Machine-learning estimates, not calculations

According to surrogate HSE06 hybrid DFT, the Ag_Ge–P_Si pair in zinc-blende SiGe (ordered alloy phase) (remark: shallow levels aren't counted) has a (+/0) CTL above the VBM of 0.05 eV. At the surrogate HSE06 hybrid DFT level, the F_P–F_P pair in cubic gallium monophosphide shows a complex binding energy ((F_P–F_P)⁴⁺ formed from F_P²⁺ + F_P²⁺, energy released on pairing) of -0.68 eV. At the ML-predicted HSE06 hybrid DFT level, the Hf_O–Oᵢ pair in monoclinic hafnium(IV) oxide shows a complex binding energy (Fermi level at the host's own trapped hole's level, energy released on pairing) of 0.22 eV. According to ML-r2SCAN meta-GGA, diffusion of interstitial Mn in rutile titanium(IV) oxide (q=+2) has a migration barrier of 0.84 eV. According to estimated HSE06 hybrid DFT, the Sc_Al–Naᵢ pair in corundum (aluminum(III) oxide) has a complex binding energy (Fermi level at the conduction band minimum, energy released on pairing) of 1.27 eV. At the surrogate HSE06 hybrid DFT level, the S_As–Mnᵢ pair in ZB gallium monoarsenide (remark: shallow levels aren't counted) shows a (2+/+) CTL above the VBM of 0.48 eV. According to ML-predicted HSE06 hybrid DFT, the O_C–Cuᵢ pair in 4H-carborundum has a complex binding energy (Fermi level at the conduction band minimum, energy released on pairing) of 1.31 eV. At the surrogate HSE06 hybrid DFT level, Ca on Si's site next to interstitial Li in diamond cubic Si [Fd-3m] shows a complex binding energy (Fermi level at the valence band maximum, energy released on pairing) of 0.41 eV. At the ML-HSE06 hybrid DFT level, the B_Ge–Liᵢ pair in α-quartz germanium(IV) oxide shows a complex binding energy (Fermi level at the host's own trapped hole's level, energy released on pairing) of -0.01 eV. At the ML-HSE06 hybrid DFT level, the Si_Y–Cᵢ pair in cubic yttrium sesquioxide (remark: shallow levels aren't counted) shows a (5+/3+) CTL above the VBM of 1.81 eV. According to ML-predicted HSE06 hybrid DFT, the O_N–Coᵢ pair in 2H-aluminium nitride (remark: shallow levels aren't counted) has a (−/2−) CTL above the VBM of 5.55 eV. According to estimated HSE06 hybrid DFT, the Al_Sn–Hf_Sn pair in tetragonal rutile tin(IV) oxide (remark: shallow levels aren't counted) has an acceptor ionization energy (0/−) of 0.87 eV. According to ML-r2SCAN meta-GGA, diffusion of the B_Cd-v_Cd complex in zinc-blende cadmium(II) telluride (q=-1) has a migration barrier of 2.02 eV. According to ML-estimated r2SCAN meta-GGA, I migration by the interstitial mechanism in HfZrO4 [Pc] (ordered ferroelectric, charge -1) has a migration barrier of 1.15 eV. At the estimated r2SCAN meta-GGA level, diffusion of interstitial Ti in zinc-blende indium monophosphide (q=+3) shows a migration barrier of 1.61 eV. At the estimated HSE06 hybrid DFT level, the Be_Sr–Sr_O pair in tetragonal strontium titanium trioxide (remark: shallow levels aren't counted) shows a (7+/6+) CTL above the VBM of 0.28 eV. According to ML-HSE06 hybrid DFT, diffusion of the Se_O-v_O complex in monoclinic zirconium(IV) oxide (q=+2) has a migration barrier of 2.5 eV. At the ML-HSE06 hybrid DFT level, the Sb_Ge–Liᵢ pair in diamond-cubic germanium [Fd-3m, no. 227] shows a complex binding energy (Fermi level at the valence band maximum, energy released on pairing) of -0.3 eV. According to surrogate HSE06 hybrid DFT, the La_Zn–Zr_Zn pair in cubic zinc telluride has a complex binding energy (Fermi level at the valence band maximum, energy released on pairing) of -0.46 eV. According to ML-predicted r2SCAN meta-GGA, diffusion of the S_F-v_F complex in fluorite-type calcium difluoride (q=0) has a migration barrier of 1.81 eV. According to estimated HSE06 hybrid DFT, La on Zn's site next to interstitial F in zinc-blende ZnS [F-43m] (remark: shallow levels aren't counted) has a (+/0) CTL above the VBM of 0.13 eV. According to surrogate HSE06 hybrid DFT, the Ag_B–Cuᵢ pair in hexagonal boron nitride has a complex binding energy ((Ag_B–Cuᵢ)⁻ formed from Ag_B²⁻ + Cuᵢ⁺, energy released on pairing) of 3.4 eV. According to ML-estimated HSE06 hybrid DFT, the Al_Sn–Zr_Sn pair in alpha-tin(II) oxide (remark: shallow levels aren't counted) has an acceptor ionization energy (0/−) of 0.3 eV. According to estimated HSE06 hybrid DFT, the Mo_W–Ti_W pair in 2H-tungsten(IV) selenide [P6₃/mmc, no. 194] has a complex binding energy ((Mo_W–Ti_W)²⁻ formed from Mo_W⁰ + Ti_W²⁻, energy released on pairing) of -0.19 eV.